* Li2CoCl4 in I-4c2: ML-r²SCAN+U F_vib including zero-point energy at 1000 K -370 meV/atom
* BaLu₂O₄ in Pnma: ML-r²SCAN+U F_vib including zero-point energy at 1000 K -289 meV/atom